Machine-learning estimates, not calculations

ML-estimated HSE06 predicts that the Sr_Ti-Zr_Ti pair in rutile (TiO2) (remark: shallow levels aren't counted) has a +1/0 thermodynamic level below the CBM of 3.05 eV. ML-estimated HSE06 predicts that an extra Li atom between lattice sites as a nearest neighbour of Li at an interstitial site in alpha-quartz SiO2 (P3221) (remark: shallow levels aren't counted) has a transition level below conduction band (+2/0) of 2.81 eV. ML-estimated HSE06 predicts that B substituting for Si in the first coordination shell of the Zn-on-Si substitution in 3C-SiC (remark: shallow levels aren't counted) has a -2/-3 thermodynamic level below the CBM of 0.4 eV. ML-estimated HSE06 gives N on O's site next to N on O's site in monoclinic HfO2 (remark: shallow levels aren't counted) a depth of the +6/+4 level below the CBM of 5.2 eV. ML-estimated HSE06 predicts that an As_N substitution paired with zirconium at an aluminum site in wurtzite AlN (remark: shallow levels aren't counted) has a transition level below conduction band (+1/0) of 1.29 eV. ML-predicted HSE06 gives a complex of one Y atom in place of a host Hf atom and a single Li atom replacing Hf at nearest-neighbour separation in HfZrO4 (Pc) (an ordered alloy) (remark: shallow levels aren't counted) a ε(+1/0) measured down from the conduction band edge of 4.95 eV. ML-estimated HSE06 predicts that a single O vacancy immediately neighbouring one Se atom in place of a host O atom in α-quartz GeO2 (remark: shallow levels aren't counted) has a E_C − ε(+3/+2) of 5.13 eV. ML-estimated HSE06 gives P at a site normally held by As immediately neighbouring one H atom in an interstitial position in zinc-blende BAs (remark: shallow levels aren't counted) a distance of the 0/-1 level below the conduction band of 0.76 eV. surrogate HSE06 predicts that oxygen substituting for nitrogen paired with interstitial copper in cubic BN (remark: shallow levels aren't counted) has a transition level below conduction band (+1/0) of 2.49 eV. surrogate HSE06 predicts that a complex of Sc on the Ca sublattice and a single Ca vacancy at nearest-neighbour separation in CaF2 (Fm-3m) (remark: shallow levels aren't counted) has a charge transition level (-1/-2) below the conduction band minimum of 0.55 eV. ML-predicted HSE06 gives a nearest-neighbor pair of a Fe_i interstitial and tellurium at a silicon site in silicon (remark: shallow levels aren't counted) a transition level below conduction band (+1/0) of 0.25 eV.